Estimates for ideal, clean interfaces

[ML-estimated r2SCAN+rVV10] Sr2NBr(10-14) (R-3m) with a Ti6Ge5(011) (Ibam) overlayer (remark: this method failed a lab check: work of separation): interfacial work of separation = 1.4 J/m^2
[ML-estimated r2SCAN+rVV10] I41md NbP(001) on Pbcn V2C(111): interfacial work of separation = 4.7 J/m^2
[ML-estimated r2SCAN+rVV10] MgSc2S4(100) (Fd-3m) with a Cd2GeAs4(001) (Pnma) overlayer: interfacial work of separation = 0.6 J/m^2
[ML-estimated r2SCAN+rVV10] Pt(111) (Fm-3m) with a LaMg(100) (Pm-3m) overlayer: interfacial work of separation = 4.4 J/m^2